# Properties predicted by machine learning for possibly hypothetical materials

We ran ML-r2SCAN on CrMgN2 (space group Pna21) (remark: without LO-TO splitting) and found that its highest zone-center phonon frequency is 749 cm⁻¹.
We ran ML-r2SCAN+rVV10 with HSE06 band edges on a HoS(100)/SiO2(001) (I-42d) stack, lattice match 3 (remark: this method failed a lab check; 4f levels left out) and found that its electron barrier is 2.50 eV.
When GaSr5Cu3 (space group P3m1) is calculated with ML-r2SCAN, the formation energy is -0.08 eV per atom.
When SrSnO3/PbGeO3 on NdGaO3(001) is calculated with an ML model of a dielectric-dependent hybrid + SOC (remark: this method failed a lab check), the electron barrier from the first layer into the second is -2.36 eV.